A fitted model's guesses (not first-principles results):

At the ML-r2SCAN level, orthorhombic SrB2HfO6 (Immm, #71) shows a clamped-ion dielectric permittivity ε(∞) of 3.15. At the ML-r2SCAN level, rhombohedral Sr3CoErO6 (R-3c, #167) shows a clamped-ion dielectric permittivity ε(∞) of 4.40. At the ML-r²SCAN and r²SCAN+rVV10 level, trigonal MgBe2P2 (P-3m1, #164) shows a clamped-ion dielectric permittivity ε(∞) of 8.7. According to ML-HSE06, monoclinic SnIrBr5 (C2/m, #12) has a clamped-ion dielectric permittivity ε(∞) of 4.51. According to ML-r2SCAN, SrTiSiO5 (C2/c) has an electronic contribution to the dielectric constant from r2SCAN of 4.14. At the ML-r2SCAN level, orthorhombic Zn2Ac2O5 (Cmce, #64) shows a clamped-ion dielectric permittivity ε(∞) of 4.66. At the ML-r2SCAN level, rhombohedral Cu2Ca11S12 (R-3m, #166) shows an electronic contribution to the dielectric constant from r2SCAN of 5.07. According to ML-HSE06, triclinic MgMn2Si4O12 (P-1, #2) has a clamped-ion dielectric permittivity ε(∞) of 3.03. According to ML-HSE06, on the structure from r²SCAN+U, rhombohedral HCo3Ti4O12 (R3, #146) has a clamped-ion dielectric permittivity ε(∞) of 5.58. According to ML-r2SCAN, tetragonal Hf2TiSiO8 (I-4, #82) has an electronic contribution to the dielectric constant from r2SCAN of 4.72. According to ML-r2SCAN, tetragonal Ca3Ge2O7 (I4/mmm, #139) has an electronic contribution to the dielectric constant from r2SCAN of 3.75. At the ML-r²SCAN and r²SCAN+rVV10 level, monoclinic C8H3BrS3 (P21/c, #14) shows a clamped-ion dielectric permittivity ε(∞) of 3.82. At the ML-r2SCAN level, C14H16O2Pd (C2221) shows a clamped-ion dielectric permittivity ε(∞) of 2.95. According to ML-r2SCAN, monoclinic Na2GeO3 (P21/c, #14) has an electronic contribution to the dielectric constant from r2SCAN of 2.63. According to ML-r²SCANh, tetragonal LiReO4 (I41/a, #88) has a clamped-ion dielectric permittivity ε(∞) of 3.02. At the ML-r²SCAN and r²SCAN+rVV10 level, cubic MgCdS2 (Im-3, #204) shows a clamped-ion dielectric permittivity ε(∞) of 4.72. According to ML-r2SCAN, Rb4LaNp3S8 (R-3m) has a clamped-ion dielectric permittivity ε(∞) of 5.47. According to ML-HSE06, orthorhombic C14H20O3 (Cccm, #66) has a clamped-ion dielectric permittivity ε(∞) of 2.49. At the ML-HSE06 level, YIn3O6 (Pcca) shows a clamped-ion dielectric permittivity ε(∞) of 4.10. At the ML-r²SCANh level, cubic Zn2Sn3O8 (P4332, #212) shows a clamped-ion dielectric permittivity ε(∞) of 3.64. At the ML-r2SCAN level, orthorhombic InLiSbS3 (P212121, #19) shows an electronic contribution to the dielectric constant from r2SCAN of 6.97. According to ML-r2SCAN, orthorhombic CaSnO2(C2O4) (Cmmm, #65) has a clamped-ion dielectric permittivity ε(∞) of 3.14. At the ML-HSE06 level, rhombohedral Ag4UO5 (R3, #146) shows a clamped-ion dielectric permittivity ε(∞) of 5.15. According to ML-HSE06, orthorhombic Na2ZnI4 (Pmn21, #31) has a clamped-ion dielectric permittivity ε(∞) of 3.34.